Machine-learning estimates, not calculations

| Formula | Symmetry | System | Theory | Remark | Result |
|---|---|---|---|---|---|
| silicon | - | F interstitial as a nearest neighbour of the N interstitial | surrogate HSE06 | - | binding energy (positive if they attract) (F_i(+1) + N_i(-1) → F_i–N_i(0)) 2.15 eV |
| monoclinic HfO2 | P21/c | C at a Hf site paired with Ca at a Hf site | estimated HSE06 | shallow levels aren't counted | distance of the -4/-6 level below the conduction band 0.19 eV |